# Surrogate-model predictions

When Cu3Au(111) on OsB2(110) (ruthenium diboride structure) is calculated with ML-r2SCAN+rVV10 (remark: this method failed a lab check), the work of separation is 3.14 J/m².

When the β-Al1.5In0.25Ga0.25O3/β-AlGaO3 interface grown on β-Al0.75Ga1.25O3(−201) is calculated with an ML model of a dielectric-dependent hybrid + spin-orbit coupling (remark: this method failed a lab check), the electron barrier from the first layer into the second is -0.14 eV.